Neural-network predictions for real and hypothetical materials (not first-principles results):

Crystal, Method, Remark, Static relative permittivity
"non-crystalline La2O3-HfO2-TiO2 (39.4 mol% HfO2 and 14.6 mol% TiO2, balance La2O3)", ML-r²SCAN, a learned potential made the glass, 23.8